# Output of a DFT surrogate for known or invented materials

When a neutral Hf vacancy in Hf4Co2N (Fd-3m) (Hf-rich) is calculated with ML-r2SCAN, the formation energy is 3.0 eV.

When a neutral missing O atom (v_O) in Ba7Zr(BO3)6 (R-3) (O-rich limit) is calculated with ML-r2SCAN, the formation energy is 6.2 eV.

When a neutral missing B atom (Va_B) in ScVB3 (Cmcm) (B-rich limit) is calculated with ML-r2SCAN, the formation energy is 3.1 eV.

When a neutral missing Bi atom (v_Bi) in BiSb (bismuth antimonide) (R3m) (Bi-rich limit) is calculated with ML-r2SCAN+rVV10, the formation energy is 1.6 eV.

We ran ML-r2SCAN+rVV10 on a neutral missing Al atom (v_Al) in Rh2Al2Bi (P-3m1) (Al-rich limit) and found that its formation energy is 2.4 eV.

When a neutral missing Sc atom (v_Sc) in Sc3Ti5N8 (R-3m) (Sc-rich limit) is calculated with ML-r2SCAN, the formation energy is 4.2 eV.

We ran ML-r2SCAN on a neutral La vacancy in La12MgCu5 (Immm) (La-rich) and found that its formation energy is 1.2 eV.

When a neutral missing Ti atom (v_Ti) in CaTiO3 (calcium titanate) (P-1) (Ti-rich limit) is calculated with ML-r2SCAN, the formation energy is 13.5 eV.